Estimates for ideal, clean interfaces

With surrogate r²SCAN+rVV10, we obtain for the Imm2 Cu2SnTe3(010)/Fm-3m Al(111) interface an interface separation energy of 0.89 J/m^2. Calculations on the P63/mcm Hf5Ge3(10-10)/R-3 CaSnO3(10-14) interface with surrogate r²SCAN+rVV10 (remark: this method failed a lab check: work of separation) yield an interface separation energy of 3.17 J/m^2. Calculations on the Fddd RuGa2(010)/R-3m CsICl2(01-12) interface with surrogate r²SCAN+rVV10 yield an interface separation energy of 1.19 J/m^2. With surrogate r²SCAN+rVV10, we obtain for the Pm-3m NiAl(110)/P42/mnm SnO2(100) interface (remark: this method failed a lab check: work of separation) an interface separation energy of 2.26 J/m^2. Calculations on P-421m BaS3(100) on P4/mmm K2PtCl4(001) with surrogate r²SCAN+rVV10 yield an interface separation energy of 0.38 J/m^2. Calculations on Fd-3m LuIr2(100) on I-42d CaGeN2(001) with surrogate r²SCAN+rVV10 (remark: this method failed a lab check: work of separation) yield an interface separation energy of 3.18 J/m^2. Calculations on the P63/mmc Ti(10-10)/P21/c Ba2TiO4(001) interface with surrogate r²SCAN+rVV10 (remark: this method failed a lab check: work of separation) yield an interface separation energy of 1.53 J/m^2. Calculations on P21212 Pd7Se4(110) on R-3m RbDyO2(10-11) with surrogate r²SCAN+rVV10 (remark: this method failed a lab check: work of separation) yield an interface separation energy of 0.9 J/m^2. Calculations on the Fm-3m Pb(100)/I41/a CaMoO4(001) interface with surrogate r²SCAN+rVV10 (remark: this method failed a lab check: work of separation) yield an interface separation energy of 0.37 J/m^2. With surrogate r²SCAN+rVV10, we obtain for BaF2(111) with an Ag(111) overlayer (remark: this method failed a lab check: a work of adhesion's change between two substrates) a work of interfacial separation per unit area of 0.44 J/m^2. With surrogate r²SCAN+rVV10, we obtain for the R-3m LiRhO2(0001)/P-4m2 Si3Ge(210) [diamond structure (310)] interface an interface separation energy of 1.18 J/m^2. Calculations on the Pnma Co2Si(101)/F-43m InP(111)A interface with surrogate r²SCAN+rVV10 (remark: this method failed a lab check: work of separation) yield an interface separation energy of 2.63 J/m^2.